All values below are estimates from a machine-learned model of what the named method would give, not calculations or measurements. Some random noise has been added.

Based on ML-estimated r2SCAN, the segregation energy (best interface site versus semiconductor bulk, negative values favour pile-up) for interstitial Al where Ag meets Ge(110) (remark: an idealized interface) is estimated at about -2.5 eV.
For an extra O atom between lattice sites paired with As at a site normally held by Si at nearest-neighbour distance in zircon, ZrSiO4, we find the ML-estimated HSE06 association energy (energy released on pairing, with all species neutral) to be 3.05 eV.
What does ML-estimated r2SCAN give for the solute segregation energy (energy with the dopant at its preferred interface site less that with it in the semiconductor) of interstitial W at the Ge(110) face beneath a layer of ZrC (rock salt) (remark: an idealized interface)? about -3.09 eV.
Based on ML-estimated HSE06, the pair binding energy for GaN (P63mc) with the B_i defect sitting right next to a single La atom replacing Ga (remark: all defects neutral) is estimated at 0.6 eV.
For the interstitial trapping energy (energy before capture minus energy after, neutral charge states throughout) for the defect in Si (Fd-3m) made by adding an extra Al atom between lattice sites to the vacancy-dopant cluster Al3V, the ML-estimated HSE06 value is 2.7 eV.
[ML-estimated HSE06] The pair binding energy for an interstitial W atom as a nearest neighbour of W on the Ga sublattice in InGaAs2 (remark: all defects neutral) is 1.36 eV.
For reference, the ML-estimated r2SCAN interface segregation energy for a single C interstitial at the boundary between Si(110) and a film of Nb3Rh (relaxed from COD 1538197) (remark: an idealized interface) is about -3.1 eV.
Applied to one Ta atom in an interstitial position at the junction of Y3Ge5 and Si(111) (remark: an idealized interface), ML-estimated r2SCAN gives the minimum segregation energy (interface minus semiconductor interior, at the most favourable site) as about -0.03 eV.
For the 1NN complex of a single Ge vacancy with Na at an interstitial site in GeO2 (P3121), the ML-estimated HSE06 complex binding energy (sum of the two neutral formation energies minus that of the neutral pair) is 5.5 eV.
Evaluating the interface segregation energy (referenced to the dopant inside the semiconductor, negative if the best interface site attracts it) for the W interstitial at an interface site in the RuB2 (relaxed from COD 1510818)/Ge(001) stack (remark: an idealized interface) with ML-estimated r2SCAN gives -3.5 eV.
For Pt occupying one Si site and Co at a site normally held by Ge side by side in SiGe (F-43m), the ML-estimated HSE06 association energy (energy released on pairing, with all species neutral) is 0.5 eV.
The ML-estimated r2SCAN+rVV10 number for the work of separation (relaxed separated slabs minus the joined interface, per unit area, with the impurity on its preferred side) of Cu(111) on N-ended tungsten carbide-type TaN(10-12) with Cl at a dose of 7.8e14 cm^-2 where the two meet (remark: this method has passed no lab check, and failed one on pairs that react) is 0.6 J/m2.
In this work, the interstitial-to-cluster binding energy for interstitial W held at a cluster of three Te substituted next to a vacancy in Ge (Fd-3m) (remark: all defects neutral) at the ML-estimated HSE06 level is 1.87 eV.
ML-estimated r2SCAN puts the segregation energy (negative when the best interface site is more stable than a site inside the semiconductor) for an interstitial Mn atom placed at the WB-on-Si(110) interface (remark: an idealized interface) at -2.10 eV.
The ML-estimated HSE06 value of the total cluster binding energy for a single ZnN3V defect in Si (Fd-3m) (remark: all defects neutral) is 9.0 eV.
